ML-r²SCAN gives Sr3Pd4Cu2 (space group C2/m, No. 12) a ħω_p of 3.70 eV.
ML-HSE06 + spin-orbit coupling predicts that Hg0.5Zn0.5Se/AlAs0.5Sb0.5, pseudomorphic on GaAs0.6875Sb0.3125(001) (remark: this method failed a lab check) has a CBO (second layer relative to the first layer) of 1.17 eV.